According to ML-r²SCAN and r²SCAN+rVV10, CsScGeSe<sub>3</sub>S in Cmm2 has a static dielectric constant κ of 9.5.

At the ML-r²SCAN+rVV10 level, SiP<sub>3</sub>Pb<sub>3</sub>WSe<sub>3</sub> in P2<sub>1</sub> shows a static dielectric constant κ of 24.6.

At the ML-r²SCAN level, Cs<sub>4</sub>SiTe<sub>5</sub>Rh in P2<sub>1</sub> shows a static dielectric constant κ of 8.9.

At the ML-r²SCAN and r²SCAN+rVV10 level, Tl2SiTe3 in P-1 shows a static dielectric constant κ of 23.0.

According to ML-r²SCAN, CdCaPt2O6 in Pmn21 has a static dielectric constant κ of 15.6.

At the ML-PBE0 level, KZrSrF<sub>7</sub> in Pmna shows a static dielectric constant κ of 8.4.

At the ML-r²SCAN level, Ba<sub>3</sub>Rh<sub>2</sub>H<sub>12</sub> in P-3m1 shows a static dielectric constant κ of 11.2.

At the ML-r²SCAN+U and HSE06 level, LaRu<sub>3</sub>(BO<sub>3</sub>)<sub>4</sub> in R32 shows a static dielectric constant κ of 13.0.